Calculated results with some random noise added

zinc-blende GaP in F-43m, Te_P-V_Ga complex | approximate HSE06 | ε(+1/0) referenced to the valence band edge: 0.24 eV
silicon, Al on Si's site next to Ge on Si's site | approximate HSE06 | neutral-state association energy: -0.08 eV
4H-SiC, Ge_Si-V_Si complex | approximate HSE06 (remark: Ge_Si–v_Si can rearrange into a lower defect) | position of the -1/-2 level above the VBM: 2.28 eV
diamond, Al on C's site next to Mg on C's site | approximate HSE06 | complex binding energy for total charge 0: 3.57 eV
HfZrO4 in Pc, F_O-Ga_Hf pair, an ordered alloy | approximate HSE06 | reaction energy gain for F_O(+1) + Ga_Hf(0) → F_O–Ga_Hf(+1): -0.02 eV
Sc2O3, -4 state of Zn(Sc) diffusing via V(Sc), bixbyite | approximate r2SCAN (remark: The guest and the vacancy have formal charges of one sign, so they may repel, and be kept together only by the definition) | long-range migration barrier (in all three dimensions): 1.89 eV
wurtzite GaN, Li_Ga-Sc_Ga pair | approximate HSE06 | binding energy (positive if they attract) (between neutral defects): 0.31 eV
β-Si3N4, single O interstitial and one Si atom in place of a host N atom on neighbouring sites | approximate HSE06 (remark: Si_N–O_i(+3) can rearrange into a lower defect; the host may rearrange around Si_N–O_i(+3); Si_N–O_i(+1) can rearrange into a lower defect; the host may rearrange around Si_N–O_i(+1); Si_N–O_i can rearrange into a lower defect) | +3/+1 thermodynamic level (from VBM): 0.67 eV
monoclinic Ga2O3, nearest-neighbor pair of N substituting for O and a Ge_Ga substitution | approximate HSE06 (remark: the host may rearrange around Ge_Ga–N_O(+3)) | +3/+2 transition level relative to the CBM (downward): 3.54 eV
Si2N2O in Cmc21, O substituting for N | approximate HSE06 (remark: some electrons of O_N(-3) may be the host's own) | transition level below conduction band (-1/-3): 0.05 eV
monoclinic ZrO2, Ta_Zr substitution beside N replacing an O atom | approximate HSE06 | +3/0 ionization level above the VBM: 1.95 eV
monoclinic HfO2 in P21/c, complex of Sr on the Hf site and substitutional Y on the Hf sublattice | approximate HSE06 | pair binding energy at total charge -3: -0.53 eV
zinc-blende InP, nearest-neighbour configuration of S on the P sublattice and a single Se atom replacing P | approximate HSE06 | association energy for S_P(+1) + Se_P(+1) → S_P–Se_P(+2): -0.09 eV
diamond-cubic Ge, complex of C substituting for Ge and P in place of one Ge atom | approximate HSE06 | fixed-charge binding energy for C_Ge(0) + P_Ge(+1) + 2 e⁻ → C_Ge–P_Ge(-1): -0.1 eV
rutile GeO2, substitutional Al on the Ge site as a nearest neighbour of N on the O sublattice | approximate HSE06 | binding energy for Al_Ge(-1) + N_O(-1) → Al_Ge–N_O(-2): -0.78 eV
rhombohedral YOF, Mg on Y moving with a neighbouring V_Y, q = -4 | approximate r2SCAN (remark: 1 of the search's elastic bands or relaxations gave no result, which could hide a lower path; The guest and the vacancy have formal charges of one sign, so they may repel, and be kept together only by the definition) | activation energy for migration (within the (0 0 1) plane): 2.5 eV
tetragonal SrTiO3 in I4/mcm, complex of a single F atom replacing O and a single La atom replacing Sr at nearest-neighbour separation | approximate HSE06 (remark: sensitive to the host's soft mode; the perfect host can distort, which the reference lacks) | defect-pair binding energy for F_O(+1) + La_Sr(+1) → F_O–La_Sr(+2): -0.21 eV
h-BN in P63/mmc, nearest-neighbor pair of Si at a B site and a Mg atom occupying a B site | approximate HSE06 | neutral-state association energy: 2.77 eV
bixbyite Y2O3, Al on the Y sublattice in the first coordination shell of the Ca_Y substitutional defect | approximate HSE06 | charge-conserving binding energy for Al_Y(+1) + Ca_Y(-1) → Al_Y–Ca_Y(0): 0.71 eV
α-quartz SiO2, interstitial H | approximate HSE06 | +1/-1 level relative to the VBM: 4.7 eV
w-AlN, Hf on Al's site next to S on N's site | approximate HSE06 | depth of the +1/0 level below the CBM: 0.88 eV
zinc-blende SiGe in F-43m, B in place of one Si atom paired with a Si vacancy, an ordered alloy | approximate HSE06 (remark: B_Si–v_Si(+1) can rearrange into a lower defect; B_Si–v_Si can rearrange into a lower defect) | ε(+1/0) referenced to the valence band edge: 0.3 eV
rock-salt MgO, N_O substitution beside substitutional Ga on the Mg sublattice | approximate HSE06 | complex binding energy, Ga_Mg(+1) + N_O(0) → Ga_Mg–N_O(+1): 0.1 eV
TiC, Ti-site Si with an adjacent Ti vacancy, rock-salt | approximate r2SCAN (remark: The C atoms round a vacancy of Ti can bond to each other in many ways, of which a search meets only some) | migration enthalpy (in all three dimensions): 5.73 eV